# Surrogate-model predictions (not simulated directly)

ML-r²SCAN predicts that amorphous Ge8Sb4Te57Se31 (remark: a learned potential made the glass) has an ε(0) of 25.8. ML-r²SCAN gives amorphous Sr64Hf24Ba12 oxide (remark: a learned potential made the glass) an ε(0) of 14.6. ML-r²SCAN predicts that a-Al0.82Zr0.1Ti0.08O1.59 (remark: a learned potential made the glass) has an ε(0) of 11.0. ML-r²SCAN predicts that a-Se0.33Te0.31Si0.19Ge0.17 (remark: a learned potential made the glass) has an ε(0) of 10.8. ML-r²SCAN gives a-Si0.56Co0.44 (mass density 2.644 g cm⁻³) (remark: a learned potential made the glass) an ε(0) of 17.6. ML-r²SCAN gives amorphous Hf66B34 oxynitride with 30% N (remark: a learned potential made the glass) an ε(0) of 16.6. ML-r²SCAN gives a-Hf0.5Al0.33La0.17O1.75 (remark: a learned potential made the glass) an ε(0) of 17.0. ML-r²SCAN gives a-Te0.68Si0.2Bi0.12O1.94 (remark: a learned potential made the glass) an ε(0) of 17.9.